Crystal, Symmetry, System, Theory, Remark, Result
Na3NbO4, No. 217, "Ti atom occupying a Nb lattice site (Ti_Nb), in the growth that favours it most", ML-r²SCAN with HSE06 band edges, further charges may be stable, defect formation energy with EF halfway between the VBM and CBM -0.56 eV
K4O(SeO3)Se2, No. 6, "O vacancy (V_O), in the growth that favours it most", ML-r²SCAN with HSE06 band edges, further charges may be stable, defect formation energy with EF halfway between the VBM and CBM 0.54 eV
La4C3, No. 220, "Zr atom occupying a La lattice site (Zr_La), in the growth that favours it most", ML-r²SCAN with HSE06 band edges, further charges may be stable, defect formation energy with EF halfway between the VBM and CBM 0.81 eV
Zr3O3N2, No. 8, "F atom occupying an O lattice site (F_O), in the growth that favours it most", ML-r²SCAN with HSE06 band edges, further charges may be stable, defect formation energy with EF halfway between the VBM and CBM -0.33 eV
SrZrO3, I4/mcm, "Zr on Sr's site, in the growth that favours it most", ML-r²SCAN with HSE06 band edges, further charges may be stable, defect formation energy with EF halfway between the VBM and CBM -1.87 eV
TlTaWO6, Ima2, interstitial Au, "an ML model of the study of a defect (r²SCAN, against HSE06's band edges)", further charges may be stable, defect formation enthalpy at mid-gap EF under the growth conditions most favourable to the defect 1.57 eV
RaCu2ThS4, Cm, "Ra on S's site, in the growth that favours it most", ML-r²SCAN+rVV10 with HSE06 band edges, further charges may be stable, defect formation energy with EF halfway between the VBM and CBM 4.14 eV
Mg2ZnO3, No. 36, "C atom occupying an O lattice site (C_O), in the growth that favours it most", ML-r²SCAN with HSE06 band edges, further charges may be stable, defect formation energy with EF halfway between the VBM and CBM 5.15 eV
C3H4N6O, No. 143, "O vacancy (V_O), in the growth that favours it most", ML-r²SCAN with HSE06 band edges, further charges may be stable, defect formation energy with EF halfway between the VBM and CBM 1.01 eV
AgCd2AlTe4, I-42m, "Cd vacancy, in the growth that favours it most", ML-r²SCAN+rVV10 with HSE06 band edges, further charges may be stable, defect formation energy with EF halfway between the VBM and CBM 0.74 eV
InGa2As3, I-4m2, "C on As's site, in the growth that favours it most", ML-r²SCAN+rVV10 with HSE06 band edges, further charges may be stable, defect formation energy with EF halfway between the VBM and CBM 1.95 eV
MgSnO3, No. 148, Ag atom occupying a Mg lattice site (Ag_Mg), "an ML model of the study of a defect (r²SCAN, against HSE06's band edges)", further charges may be stable, defect formation enthalpy at mid-gap EF under the growth conditions most favourable to the defect 1.94 eV
LaAs3O9, No. 11, "Mo atom occupying an As lattice site (Mo_As), in the growth that favours it most", ML-r²SCAN with HSE06 band edges, further charges may be stable, defect formation energy with EF halfway between the VBM and CBM 0.31 eV
YSc3O6, No. 11, Zn atom occupying a Sc lattice site (Zn_Sc), "an ML model of the study of a defect (r²SCAN, against HSE06's band edges, with one trapped carrier's self-interaction removed)", further charges may be stable, defect formation enthalpy at mid-gap EF under the growth conditions most favourable to the defect 0.25 eV
MgSiO3, No. 14, interstitial Ag (Ag_i), "an ML model of the study of a defect (r²SCAN, against HSE06's band edges)", further charges may be stable, defect formation enthalpy at mid-gap EF under the growth conditions most favourable to the defect 3.93 eV
Mg2ZnSeS2, No. 36, "Ho atom occupying a Zn lattice site (Ho_Zn), in the growth that favours it most", ML-r²SCAN with HSE06 band edges, further charges may be stable, defect formation energy with EF halfway between the VBM and CBM 0.64 eV
CsZnPuSe3, No. 63, interstitial H (H_i), "an ML model of the study of a defect (r²SCAN+rVV10, against HSE06's band edges)", further charges may be stable, defect formation enthalpy at mid-gap EF under the growth conditions most favourable to the defect 1.69 eV
Tl2HfO3, No. 216, "Cr atom occupying a Hf lattice site (Cr_Hf), in the growth that favours it most", ML-r²SCAN with HSE06 band edges, further charges may be stable, defect formation energy with EF halfway between the VBM and CBM 1.17 eV
BaCdF4, No. 36, "Au atom occupying a Ba lattice site (Au_Ba), in the growth that favours it most", ML-r²SCAN with HSE06 band edges, further charges may be stable, defect formation energy with EF halfway between the VBM and CBM 1.50 eV
spinel Y2MgSe4, -, "Pd atom occupying a Mg lattice site (Pd_Mg), in the growth that favours it most", ML-r²SCAN+rVV10 with HSE06 band edges, further charges may be stable, defect formation energy with EF halfway between the VBM and CBM 1.05 eV
SrH2P2O7, No. 15, "O self-interstitial (O_i), in the growth that favours it most", ML-r²SCAN with HSE06 band edges, further charges may be stable, defect formation energy with EF halfway between the VBM and CBM 2.05 eV
ordered Mg0.2Cd0.8Te, No. 160, "Cd-on-Mg antisite (Cd_Mg), in the growth that favours it most", ML-r²SCAN+rVV10 with HSE06 band edges, further charges may be stable, defect formation energy with EF halfway between the VBM and CBM -0.07 eV
HgSnNb2O8, P2, "Sn vacancy, in the growth that favours it most", ML-r²SCAN with HSE06 band edges, further charges may be stable, defect formation energy with EF halfway between the VBM and CBM 4.62 eV
CuAl3O5, No. 11, "O vacancy (V_O), in the growth that favours it most", ML-r²SCAN with HSE06 band edges, further charges may be stable, defect formation energy with EF halfway between the VBM and CBM 4.28 eV